At the ML-r²SCAN+U level, the (211) surface of K2CdNiF6 (Fm-3m) (from the bulk band edges) shows an ionization energy of 6.74 eV.
At the ML-HSE level, the (301) surface of BaCdCl4 (I4/mcm) (from the bulk band edges) shows an ionization energy of 8.27 eV.
At the ML-HSE level, a (010)-oriented surface of BeSbGeP (Cc) (from the bulk band edges) shows an ionization energy of 5.04 eV.
According to ML-r²SCAN, a (100)-oriented surface of C19H13NO (P-1) (from the bulk band edges) has an ionization energy of 5.12 eV.